| compound | space group | method | largest effective e_31 of a substrate-clamped film [C/m²] |
|---|---|---|---|
| ZnCdSe2 | Pmn2_1 | ML-r2SCAN+rVV10 and r2SCAN | 0.224 |
| Hg4MnAl2Te8 | I-4m2 | ML-r2SCAN+rVV10 and r2SCAN | 0.130 |
| Li4CoO3 | Cc | ML-r2SCAN+U and HSE06 | 0.56 |
| IO2F | P2_12_12_1 | ML-r2SCAN+rVV10 and r2SCAN | 0.94 |
| Rb6NiTe4 | P2_1 | ML-r2SCAN+rVV10 and r2SCAN | 0.224 |
| Hg2Zn2Te3S | C2 | ML-r2SCAN+rVV10 and PBEsol+U | 0.206 |
| Sc2Cd2GeO7 | P-42_1m | ML-r2SCAN and HSE06 | 0.58 |
| NaBaScWO6 | F-43m | ML-r2SCAN meta-GGA | 0.72 |
| Sr2Cd2TeS3 | Pna2_1 | ML-r2SCAN meta-GGA | 0.47 |
| Ba4La2Y2Se5O5 | Cmc2_1 | ML-r2SCAN+rVV10 and r2SCAN | 0.311 |
| Ba2CaAsP | Cmc2_1 | ML-r2SCAN+rVV10 and r2SCAN | 0.352 |
| Sr2MgAsP | Cmc2_1 | ML-r2SCAN+rVV10 and r2SCAN | 0.50 |
| ZnMgTe2 | Pna2_1 | ML-r2SCAN+rVV10 and r2SCAN | 0.107 |
| Hg2SeS | P3_121 | ML-r2SCAN+rVV10 and r2SCAN | 0.63 |
| RbGeF3 | R3c | ML-r2SCAN meta-GGA | 0.307 |
| SrYPSe | R3m | ML-r2SCAN+rVV10 and r2SCAN | 0.105 |